Estimated by a model fitted to DFT

Crystal, Functional, Remark, Result
Be(0001) on Y2SiO5(−111) (X2 oxyorthosilicate structure), ML-r2SCAN+rVV10, this method failed a lab check: a work of adhesion's change between two substrates, reversible work per unit area to separate the interface into two free surfaces 1.3 J/m^2
orthorhombic TiSi(001)/hexagonal NbB2(0001) junction, ML-r2SCAN+rVV10, -, work per unit area to separate the interface into two free surfaces 4.2 J/m^2
hexagonal TiSe(10-10)/orthorhombic BaAu2P4(001) junction, ML-r2SCAN+rVV10, this method failed a lab check: work of separation, work per unit area to separate the interface into two free surfaces 1.5 J/m^2
fcc Co(111)/tetragonal HfO2(101) junction, ML-r2SCAN+rVV10, this method failed a lab check: work of separation, work per unit area to separate the interface into two free surfaces 1.4 J/m^2
tetragonal MoSi2(110)/cubic YMg(110) junction, ML-r2SCAN+rVV10, -, work per unit area to separate the interface into two free surfaces 2.8 J/m^2
orthorhombic Y3Ge4(001)/fcc Pb(111) junction, ML-r2SCAN+rVV10, -, work per unit area to separate the interface into two free surfaces 1.2 J/m^2
tetragonal Nb4O5(100)/trigonal Co2AlSi2(11-20) junction, ML-r2SCAN+rVV10, -, work per unit area to separate the interface into two free surfaces 3.4 J/m^2
trigonal Li2CeP2(0001)/β-PbF2(111) junction, ML-r2SCAN+rVV10, -, work per unit area to separate the interface into two free surfaces 1 J/m^2
tetragonal WB(001)/cubic ScS(100) junction, ML-r2SCAN+rVV10, -, work per unit area to separate the interface into two free surfaces 2.1 J/m^2
cubic YZn(100)/β-In2S3(001) junction, ML-r2SCAN+rVV10, this method failed a lab check: work of separation, work per unit area to separate the interface into two free surfaces 3 J/m^2
rhombohedral Ni3C(10-14)/orthorhombic ScSi(010) junction, ML-r2SCAN+rVV10, -, work per unit area to separate the interface into two free surfaces 4 J/m^2
hexagonal ZrNi3(10-10)/orthorhombic Cs2P3(111) junction, ML-r2SCAN+rVV10, this method failed a lab check: work of separation, work per unit area to separate the interface into two free surfaces 1.5 J/m^2